| compound | symmetry | system | method | remark | result |
|---|---|---|---|---|---|
| 4H-SiC/a-Ta$_{0.8}$Si$_{0.2}$O$_{1.37}$N$_{0.15}$ interface | - | - | ML-r2SCAN with hybrid band edges | a learned potential made the glass; this method failed a lab check | ΔE$_{c}$ (insulator relative to the semiconductor) 0.21 eV |
| CrGeNO | P4/mmm | (113) surface | ML-r²SCAN | - | surface formation energy 0.44 J m⁻² |
| amorphous La80Si13Au7 oxide | - | - | ML-r²SCAN | a learned potential made the glass | dielectric constant κ (static) 23.4 |
| Ir(001) in contact with YPO$_{4}$(100) (zircon type) | - | - | ML-r2SCAN+rVV10 with HSE06 band edges | - | electron injection barrier 4.26 eV |